Machine-learning estimates for real and hypothetical materials:

At the ML-r²SCAN+rVV10 level, P4 Sc5 Se1 (space group Immm, orthorhombic) shows an estimated band gap of 0.00 eV.